These calculated values have been blurred a little, so none is exact

approximate HSE06 gives a single Al atom replacing Zr paired with Al substituting for Zr at nearest-neighbour distance in baddeleyite (ZrO2) a reaction energy gain for Al_Zr(0) + Al_Zr(0) → Al_Zr–Al_Zr(0) of 2.06 eV. approximate HSE06 predicts that the Si_Ga-F_i complex in wurtzite GaN (remark: Si_Ga–F_i(+2) can rearrange into a lower defect; F_i can rearrange into a lower defect) has a defect-pair binding energy for Si_Ga(+1) + F_i(+1) → Si_Ga–F_i(+2) of -0.53 eV. approximate HSE06 gives a complex of antimony replacing a germanium atom and a Si_Ge substitution in germanium a binding energy (positive if they attract) (Fermi level at the valence band's top) of -0.08 eV. approximate HSE06 gives the first-neighbour pair formed by Sn on the Si sublattice and a single Pt atom replacing Si in diamond cubic Si a complex binding energy for total charge +1 of -0.15 eV. approximate HSE06 gives Ti on Al's site next to interstitial H in wurtzite AlN a neutral binding energy of 2.45 eV. approximate HSE06 predicts that Fe atom at an interstitial site in charge state +3 in hexagonal La2O3 (unpaired electrons: 5) (remark: The lowest form's or the saddle's largest moves, in the smaller cell and then in HSE06, add up to over 0.8 Å, so HSE06's value is less sure) has a hopping barrier for long-range diffusion (within the (0 0 1) plane) of 0.98 eV. approximate HSE06 gives La occupying one Hf site immediately neighbouring a single Y atom replacing Zr in Hf0.5Zr0.5O2 in hafnia's polar orthorhombic form, with Hf and Zr in alternate (001) planes (remark: the host may rearrange around La_Hf–Y_Zr(+2); the host may rearrange around La_Hf–Y_Zr(+1)) a +2/+1 charge-state transition energy above the VBM of 0.06 eV. approximate r2SCAN gives C atom at an interstitial site carrying total charge 0 in cubic BN an energy barrier for diffusion (excluding formation) (in all three dimensions) of 1.55 eV. approximate r2SCAN gives Ni substituting Ta and migrating via a Ta vacancy in rock-salt TaC a hopping barrier for long-range diffusion (in all three dimensions) of 4.23 eV. approximate HSE06 gives the nearest-neighbour configuration of a single Al atom replacing Si and Cl at a site normally held by C in 4H-SiC a +2/+1 level relative to the VBM of 2.47 eV. approximate HSE06 gives a complex of La on the Sr site and a Ti vacancy in tetragonal SrTiO3 (space group I4/mcm) (remark: sensitive to the host's soft mode; the perfect host can distort, which the reference lacks; the host may rearrange around La_Sr–v_Ti(+1); La_Sr–v_Ti can rearrange into a lower defect; the host may rearrange around v_Ti(0); v_Ti can rearrange into a lower defect) a binding energy (positive if they attract) (La_Sr(+1) + v_Ti(0) → La_Sr–v_Ti(+1)) of -0.11 eV. approximate HSE06 gives Al on Hf's site next to Ca on Hf's site in monoclinic HfO2 (remark: the host may rearrange around Al_Hf–Ca_Hf(-1)) a ε(-1/-3) above the valence band maximum of 2.02 eV.